Properties predicted by machine learning for materials that may not exist (not simulated directly)

When a-Si0.71La0.13Ti0.12Zr0.04O1.94 is calculated with ML-r²SCAN (remark: a learned potential made the glass), the static dielectric constant is 7.41.
We ran ML-r²SCAN on a-In0.49Zn0.34Sn0.17Ox (remark: a learned potential made the glass) and found that its static dielectric constant is 15.3.
When amorphous Ti–Zr–La–O (25.3 at.% Ti, 6.1 at.% Zr, 2.4 at.% La and 66.3 at.% O) is calculated with ML-r²SCAN (remark: a learned potential made the glass), the static dielectric constant is 29.8.
When a-Si0.59P0.19Ta0.15Al0.07O2.13 is calculated with ML-r²SCAN (remark: a learned potential made the glass), the static dielectric constant is 5.20.
When amorphous In90Al5Sn5 oxide is calculated with ML-r²SCAN (remark: a learned potential made the glass), the static dielectric constant is 15.8.
When amorphous silicon aluminum zirconium oxynitride (Al/(Si+Al+Zr) = 0.24, Zr/(Si+Al+Zr) = 0.17, N/(N+O) = 0.13) is calculated with ML-r²SCAN (remark: a learned potential made the glass), the static dielectric constant is 7.40.
When amorphous In83Zr9Fe8 oxide is calculated with ML-r²SCAN (remark: a learned potential made the glass), the static dielectric constant is 17.0.
We ran ML-r²SCAN on amorphous boron yttrium silicon oxynitride (Y/(B+Y+Si) = 0.16, Si/(B+Y+Si) = 0.1, N/(N+O) = 0.62) (remark: a learned potential made the glass) and found that its static dielectric constant is 8.1.
When a-Al0.72Zr0.14Ti0.1Hf0.04O1.64 is calculated with ML-r²SCAN (remark: a learned potential made the glass), the static dielectric constant is 12.5.
We ran ML-r²SCAN on a-Zr0.41P0.31Bi0.28O2.02 (remark: a learned potential made the glass) and found that its static dielectric constant is 16.5.
We ran ML-r²SCAN on a-In0.63Sb0.16Te0.21 (remark: a learned potential made the glass) and found that its static dielectric constant is 32.5.
We ran ML-r²SCAN on a-Sn0.58Ge0.42O2 (remark: a learned potential made the glass) and found that its static dielectric constant is 11.8.
When a-La0.42Si0.26Te0.13S0.19 is calculated with ML-r²SCAN (remark: a learned potential made the glass), the static dielectric constant is 22.1.
When a-B0.5Al0.32Ca0.18O1.41 is calculated with ML-r²SCAN (remark: a learned potential made the glass), the static dielectric constant is 6.66.
We ran ML-r²SCAN on a-Ta0.53Y0.47O2.03 (remark: a learned potential made the glass) and found that its static dielectric constant is 19.3.
We ran ML-r²SCAN on a-Zn0.6Al0.21Pb0.12Ga0.07O1.14 (remark: a learned potential made the glass) and found that its static dielectric constant is 12.8.